Rough figures, taken from calculations and perturbed at random

We ran approximate hybrid DFT (HSE06) on the Ti-Sr pair (TiHf–SrHf) in polar orthorhombic hafnium oxide [Pca2$_1$] and found that its binding energy E$_b$ ((Sr$_\text{Hf}$–Ti$_\text{Hf}$) (q = -4) formed from Sr$_\text{Hf}$ (q = -2) + Ti$_\text{Hf}$ (q = -2), positive if bound) is -0.78 eV.